# Estimates from a network trained on simulations for materials that may not exist

Pnma LaGaO3(100)/R-3m Al4C3(0001) by ML-r2SCAN+rVV10 with HSE06 band edges => valence offset (film less substrate) -3.4 eV
SrTi5O11 (P21/c, monoclinic) by ML-r²SCAN => bulk modulus 150 GPa
Fd-3m MgCu2(110) on I-42d AgAlTe2(101) by ML-r2SCAN+rVV10 with HSE06 band edges (remark: this method failed a lab check) => electron barrier 1.0 eV
Mg2Zr2Ti (I4/mmm), (001) surface by an ML model of the study of adsorption in HSE06+D4 (starting from r2SCAN+rVV10's structures) => adsorption energy of S by HSE06+D4 -2.6 eV
PtS (P42/m, tetragonal), interstitial hydrogen atom (H_i) by ML-DD-RSH-CAM (remark: further charges may be stable) => transition level above valence band (+1/0) 1.2 eV
Al6Pt14W80 metallic glass by ML-r²SCAN (remark: a learned potential made the glass; the modulus is about 15% above a fully relaxed glass's) => Young's modulus 213 GPa
In0.125Al0.125Ga0.75As0.4375Sb0.5625/Al0.625Ga0.375P heterostructure on InP(001) by ML-HSE06 + SOC (remark: this method failed a lab check) => hole barrier from the first layer into the second 0.9 eV
MnSe (Pnma), (101) surface by an ML model of the study of adsorption in HSE06 (starting from r2SCAN's structures) => adsorption energy of OH by HSE06 0.6 eV